Estimates from a network trained on simulations for real and hypothetical materials (not first-principles results):

Compound	Space group	System	Functional	Remark	Result
melt-quenched amorphous (La₂O₃)₀.₂₇₇(HfO₂)₀.₄₆₂(Lu₂O₃)₀.₁₅₄(Ta₂O₅)₀.₁₀₈	-	-	ML-r2SCAN	a learned potential made the glass	static dielectric constant 20.5
NaBr₂	No. 139	-	ML-r2SCAN+rVV10	-	mean electron effective mass 0.61 m_e
Sr₃Zn₈Ge₉Te₂S₁₈	No. 11	Al interstitial (Alᵢ)	an ML model of the study of a defect (r2SCAN+rVV10, against HSE06's band edges)	further charges may be stable	defect's formation energy in mid-gap, under the growth that favours it 3.20 eV
cubic platinum(100) on a cubic aluminum arsenide (111)A substrate	-	-	ML-r2SCAN+rVV10 with HSE06 band edges	this method failed a lab check	electron barrier 1.10 eV
K₂SiF₆ (KSF)	No. 225	(331) slab	ML-RPBE	-	adsorption energy of N by RPBE 3.18 eV
Ra₂ZnPuO₆	No. 225	-	ML-r2SCANh	-	formation energy -2.71 eV/atom
zirconium carbide on a silicon(100) substrate	-	-	ML-r2SCAN with HSE06 band edges	this method failed a lab check	electron barrier 0.34 eV
TlCrGeSeS₃	No. 2	-	ML-HSE06	without LO-TO splitting	highest zone-center phonon frequency 414 cm-1
Mg₂CrPuO₆	No. 225	-	ML-r2SCAN+U	-	hole mass 3.4 m_e
Ce₄Hf₈VB₂Se₂N₇	No. 139	-	ML-r2SCAN+rVV10	-	plasma frequency 2.49 eV
cubic rubidium fluoride (100)/orthorhombic arsenic pentoxide (110)	-	-	ML-r2SCAN+rVV10	this method failed a lab check	work of separation 0.60 J/m²
Sr₂Ag₂ZrS₅	No. 12	(101) slab, from the bulk band edges	ML-r2SCAN	-	ionization energy 4.90 eV
a-Zn₀.₉Si₀.₁O₁.₁–InGaAs₂ interface	-	-	ML-r2SCAN with hybrid band edges	a learned potential made the glass; this method failed a lab check	electron barrier 0.68 eV
iodine in aluminum at 750 K	-	-	ML-r2SCAN	-	free energy of segregation to grain boundaries -1.77 eV
Na₂SrAl₄Si₄Ge₃O₂₂	No. 10	at T = 300 K	ML-r2SCAN	-	isotopically pure lattice thermal conductivity 5.2 W/(m K)
Pb3Os on amorphous Al2O3 with 4.5 O/nm² between them	-	-	ML-r2SCAN	a learned potential made the glass	unrelaxed work of separation 1.55 J/m²
Nb₂CS₂ contact to 1L MoSi₂N₄	-	-	ML-r2SCAN+rVV10	-	unrelaxed work of separation 0.33 J/m²
Ba3PtP	P21/c	(001) surface	ML-r2SCAN	-	work function 2.18 eV
Ta₃W₂Mo₃	No. 71	-	ML-r2SCAN	-	shear modulus 110 GPa
La3AgSiSe7	P63	Sr on Ag's site	ML-r2SCAN with HSE06 band edges	further charges may be stable	transition level above valence band (+1/0) 2.31 eV
LiY₂Mn₃	No. 166	(112̄3) slab	ML-r2SCAN	-	surface energy 1.16 J/m2
crystalline NbTiC₂ in contact with a-SiO₂	-	-	ML-r2SCAN	a learned potential made the glass; this method failed a lab check	effective work function 4.04 eV
Mg₂Cd₂SiIrO₈	No. 194	-	ML-r2SCAN	-	estimated band gap 0.10 eV
ZrFe₅Ge	No. 194	-	ML-r2SCAN	-	plasma frequency 2.91 eV